Mg3Cu2Sn7 has an ML-estimated average volume per atom of approximately 23 Å³ per atom.

In CaH4C5N2S5 (P21/c, no. 14), ML-estimated atomic volume is 16.08 Å³.

NaSr4B3O9 is associated with an ML-estimated mean atomic volume of 13.35 Å^3.

The room-temperature ML-estimated volume per atom of LaTl5Cu2N12O24 is 13.73 Å³.

NdH6C4O6F — ML-estimated average volume per atom: 10.37 Å³ per atom

At room temperature, SReC5O7 has an ML-estimated volume per atom of 15.05 Å³ per atom.